Predictions of a model fitted to DFT (not calculations).

Ba6 S5 Se1 in C2/m was studied in ML-r2SCAN and r2SCAN+rVV10, where its optical dielectric constant equals 4.5.